{"formula": "Pm-3m TiRu(110) on I-42d AgInS2(101)", "xc": "ML-r²SCAN+rVV10", "remark": "this method failed a lab check", "W_sep [J/m²]": 2.54}
{"formula": "I4/mmm Ba2ZnN2(101)/P63mc ZnS(10-10) [4H polytype] junction", "xc": "ML-r²SCAN+rVV10", "remark": "this method failed a lab check", "W_sep [J/m²]": 1.00}
{"formula": "R-3m Bi2Te2Se(0001)/Pnma LaGaO3(001) junction", "xc": "ML-r²SCAN+rVV10", "remark": "this method failed a lab check", "W_sep [J/m²]": 0.35}
{"formula": "Pm-3m NdZn(111)/Pm-3n Nb3Au(100) junction", "xc": "ML-r²SCAN+rVV10", "remark": "this method failed a lab check", "W_sep [J/m²]": 3.30}
{"formula": "P21/c MoO2(010)/Fm-3m Cs2GeF6(110) junction", "xc": "ML-r²SCAN+rVV10", "remark": "this method failed a lab check", "W_sep [J/m²]": 0.35}
{"formula": "P63/mmc NbSe2(0001)/Cmc21 BaMgF4(010) junction", "xc": "ML-r²SCAN+rVV10", "remark": "this method failed a lab check", "W_sep [J/m²]": 0.26}
{"formula": "Im-3m W(110)/Fm-3m Pt(100) junction", "xc": "ML-r²SCAN+rVV10", "remark": "this method failed a lab check", "W_sep [J/m²]": 6.08}
{"formula": "Pm-3m Sc3InN(111) on I-4 Cu2ZnSnS4(001), fit 2", "xc": "ML-r²SCAN+rVV10", "remark": "this method failed a lab check", "W_sep [J/m²]": 2.95}
{"formula": "P63/mmc Os(10-11)/P4/mmm MnIr(110) junction", "xc": "ML-r²SCAN+rVV10", "remark": "this method failed a lab check", "W_sep [J/m²]": 5.82}
{"formula": "P-3m1 Ni2In3(0001)/R-3m Sb2Te2Se(0001) junction", "xc": "ML-r²SCAN+rVV10", "remark": "this method failed a lab check", "W_sep [J/m²]": 0.63}
{"formula": "P-6m2 InSe(0001) on F-43m InSb(111)A", "xc": "ML-r²SCAN+rVV10", "remark": "this method failed a lab check", "W_sep [J/m²]": 0.28}
{"formula": "Fm-3m GeTe(110) on Pm-3m FeNi3(110)", "xc": "ML-r²SCAN+rVV10", "remark": "this method failed a lab check", "W_sep [J/m²]": 2.85}
{"formula": "Fm-3m K2S(110)/I41/a SrZnF4(101) junction", "xc": "ML-r²SCAN+rVV10", "remark": "this method failed a lab check", "W_sep [J/m²]": 1.13}
{"formula": "Fm-3m NbN(100)/P4/nmm Bi2OS2(001) junction", "xc": "ML-r²SCAN+rVV10", "remark": "this method failed a lab check", "W_sep [J/m²]": 1.12}
{"formula": "P4/mmm FePt(001)/I4/mmm Sr4P2O(001) junction, fit 2", "xc": "ML-r²SCAN+rVV10", "remark": "this method failed a lab check", "W_sep [J/m²]": 1.59}
{"formula": "Pnma CaZrO3(001) on P43212 ZnP2(001)", "xc": "ML-r²SCAN+rVV10", "remark": "this method failed a lab check", "W_sep [J/m²]": 0.90}
{"formula": "Pm-3m TaIr3(100)/P21/m MoTe2(001) junction", "xc": "ML-r²SCAN+rVV10", "remark": "this method failed a lab check", "W_sep [J/m²]": 1.97}
{"formula": "R-3m CsICl2(10-11)/F-43m BN(110) junction", "xc": "ML-r²SCAN+rVV10", "remark": "this method failed a lab check", "W_sep [J/m²]": 0.37}
{"formula": "R-3m TlSbTe2(11-20)/R3m BaTiO3(11-20) junction", "xc": "ML-r²SCAN+rVV10", "remark": "this method failed a lab check", "W_sep [J/m²]": 0.54}
{"formula": "I4/mcm CuAl2(211)/P-4m2 HgCdTe2(112) [zincblende (110)] junction", "xc": "ML-r²SCAN+rVV10", "remark": "this method failed a lab check", "W_sep [J/m²]": 0.96}
{"formula": "P42/n Ag4SiO4(111) on I4/mmm Rb2HgO2(001)", "xc": "ML-r²SCAN+rVV10", "remark": "this method failed a lab check", "W_sep [J/m²]": 0.67}
{"formula": "R-3m Ca2PI(10-14)/Cmc21 BaZnF4(010) junction", "xc": "ML-r²SCAN+rVV10", "remark": "this method failed a lab check", "W_sep [J/m²]": 0.65}
{"formula": "Pnnm RuSb2(110) on F-43m ZnTe(110)", "xc": "ML-r²SCAN+rVV10", "remark": "this method failed a lab check", "W_sep [J/m²]": 0.65}
{"formula": "Fm-3m Pb(100) on Pm-3m Ca3BiN(110)", "xc": "ML-r²SCAN+rVV10", "remark": "this method failed a lab check", "W_sep [J/m²]": 0.79}
{"formula": "Pm-3m TiRu(111)/I-42m Cu2WS4(001) junction", "xc": "ML-r²SCAN+rVV10", "remark": "this method failed a lab check", "W_sep [J/m²]": 2.09}
{"formula": "I4/mmm VNi3(001)/P63mc GaN(11-20) junction", "xc": "ML-r²SCAN+rVV10", "remark": "this method failed a lab check", "W_sep [J/m²]": 3.53}
{"formula": "P63/m Si3N4(10-10)/Pm-3m BaSnO3(100) junction", "xc": "ML-r²SCAN+rVV10", "remark": "this method failed a lab check", "W_sep [J/m²]": 2.53}
{"formula": "I4/mmm Dy2O2Te(102)/I4/mmm In(110) junction", "xc": "ML-r²SCAN+rVV10", "remark": "this method failed a lab check", "W_sep [J/m²]": 0.72}
{"formula": "P213 CoSi(100)/P63/mmc NiAs(10-10) junction, fit 2", "xc": "ML-r²SCAN+rVV10", "remark": "this method failed a lab check", "W_sep [J/m²]": 1.94}
{"formula": "Pnma SrGd2O4(001) on P-4m2 InGaAs2(112) [zincblende (110)]", "xc": "ML-r²SCAN+rVV10", "remark": "this method failed a lab check", "W_sep [J/m²]": 0.79}
{"formula": "Fm-3m NdSb(100)/Fd-3m CoCr2O4(111) junction", "xc": "ML-r²SCAN+rVV10", "remark": "this method failed a lab check", "W_sep [J/m²]": 1.43}
{"formula": "P63/mmc Sr(0001) on P63/mmc MoTe2(0001)", "xc": "ML-r²SCAN+rVV10", "remark": "this method failed a lab check", "W_sep [J/m²]": 0.91}